Cs2I6InU (No. 2) / ML-r2SCAN+rVV10 / hole effective mass: 6.8 m_0
Cr2SeSBr2 (Pmm2) / ML-r2SCAN+rVV10 / hole effective mass: 0.76 m_0